Properties predicted by machine learning for known or invented materials (not simulated directly).

With ML-DFT (r2SCAN), we obtain for Cs2NaGa3F12 (R-3m) a hole mass of 17.0 m_e.

With ML-DFT (r2SCAN), we obtain for MgZnGeRhF12 (P21/c) a hole mass of 19.9 m_e.

Calculations on YCrF6 (R-3) with ML-DFT (r2SCAN) yield a hole mass of 22.1 m_e.

With ML-DFT (r2SCAN), we obtain for CaSnO3 (Cmcm) a hole mass of 3.21 m_e.

Calculations on NbP4Te6Cl5 (P-1) with ML-r2SCAN+rVV10 yield a hole mass of 2.65 m_e.

Calculations on In4Al4SbAs7 (P1) with ML-r2SCAN+rVV10 yield a hole mass of 0.47 m_e.

Calculations on C24H18Cu2I2Cl4O3 (C2) with ML-r2SCAN+rVV10 yield a hole mass of 10.4 m_e.

With ML-r2SCAN+rVV10, we obtain for Sr2OSe (R-3) a hole mass of 1.67 m_e.

Calculations on Rb2Zr6O13 (P31c) with ML-DFT (r2SCAN) yield a hole mass of 10.3 m_e.

With ML-r2SCAN+rVV10, we obtain for CeTcAs2ClO6F5 (P-3m1) a hole mass of 17.3 m_e.

Calculations on Tb5O4(ThO3)2Cl3 (C2/m) with ML-DFT (r2SCAN) yield a hole mass of 3.05 m_e.

With ML-DFT (r2SCAN), we obtain for SrSnPtO6 (P2221) a hole mass of 6.2 m_e.

With ML-HSE06 with spin-orbit coupling where it matters, averaged at 300 K, over all directions, we obtain for Ag3PO4 (I222) a mean hole mass in HSE06 of 1.49 mₑ.

With ML-r2SCAN+U, we obtain for CaMg3Ti4O12 (Im-3) a hole mass of 2.19 m_e.

Calculations on Ba4Tm2Cd3Se10 (Cmc21) with ML-r2SCAN+rVV10 yield a hole mass of 0.98 m_e.

Calculations on Ba2PtGeO6 (R-3m) with ML-DFT (r2SCAN) yield a hole mass of 3.4 m_e.

Calculations on AuCuPdS3 (P212121) with ML-DFT (r2SCAN) yield a hole mass of 1.29 m_e.

Calculations on Si16H16BrCl3O2 (P21) with ML-r2SCAN+rVV10 yield a hole mass of 4.3 m_e.

With ML-DFT (r2SCAN), we obtain for SrAu2Se4 (I41/a) a hole mass of 1.77 m_e.

With ML-r2SCAN+rVV10, we obtain for SiIn2Te4 (P4/nnc) a hole mass of 0.67 m_e.

Calculations on HoIn3I2Br6 (C2) with ML-r2SCAN+rVV10 yield a hole mass of 1.23 m_e.

Calculations on Na2SeTeO6 (R-3) with ML-DFT (r2SCAN) yield a hole mass of 1.40 m_e.

With ML-r2SCAN+rVV10, we obtain for B16H12BrIO3 (P-1) a hole mass of 9.6 m_e.

Calculations on K2Tl2MnCl6 (C2/m) with ML-r2SCAN+U+rVV10 yield a hole mass of 3.21 m_e.